A fitted model's guesses for materials that may not exist (not first-principles results).

a-Hf0.9Ti0.1O2/Si3Ge interface
functional: ML-r2SCAN with hybrid band edges
remark: a learned potential made the glass; this method failed a lab check
electron barrier from Si3Ge into Hf0.9Ti0.1O2: 1.44 eV

a-Er0.7Sn0.3O1.2N0.3/InGaAs2 interface
functional: ML-r2SCAN with hybrid band edges
remark: a learned potential made the glass; this method failed a lab check; 4f levels left out
electron barrier from InGaAs2 into Er0.7Sn0.3O1.2N0.3: 1.38 eV

a-Ho0.7Zr0.3ON0.43/GaN interface
functional: ML-r2SCAN with hybrid band edges
remark: a learned potential made the glass; this method failed a lab check; 4f levels left out
electron barrier from GaN into Ho0.7Zr0.3O1N0.43: 0.99 eV

a-Hf0.8Ti0.2O2/GaN interface
functional: ML-r2SCAN with hybrid band edges
remark: a learned potential made the glass; this method failed a lab check
electron barrier from GaN into Hf0.8Ti0.2O2: 1.38 eV